Surrogate-model predictions

ML-r²SCAN+rVV10 predicts that I4/mcm TiSb2(101) on P63/mmc Ti3AlC2(0001) has a work of separation of 3.35 J/m². ML-r²SCAN+rVV10 predicts that Zr(0001) on a Hf-terminated SrHfO<sub>3</sub>(101) substrate (remark: this method failed a lab check: a work of adhesion's change between two substrates) has a work of separation of 1.99 J/m². ML-r²SCAN+rVV10 gives a film of Fm-3m KH(100) on Fm-3m LiF(100) a work of separation of 0.22 J/m². ML-r²SCAN+rVV10 gives a film of Fm-3m CdF<sub>2</sub>(110) on Pnma LaGaO<sub>3</sub>(100) a work of separation of 1.66 J/m². ML-r²SCAN+rVV10 gives a film of P4<sub>2</sub>/mmc PtS(100) on I4/mmm Ba<sub>2</sub>ZnN<sub>2</sub>(101) a work of separation of 1.82 J/m². ML-r²SCAN+rVV10 predicts that a film of C2/m CuAl(10-1) on I-42d CuAlS<sub>2</sub>(110) (remark: this method failed a lab check: work of separation) has a work of separation of 1.03 J/m². ML-r²SCAN+rVV10 predicts that a film of I-43d Sc<sub>4</sub>C<sub>3</sub>(100) on P-3m1 CaMg<sub>2</sub>As<sub>2</sub>(0001) has a work of separation of 1.29 J/m². ML-r²SCAN+rVV10 gives P4/mbm V3B2(201) on P-4m2 AlGaAs2(112) [zincblende (110)] (remark: this method failed a lab check: work of separation) a work of separation of 2.39 J/m².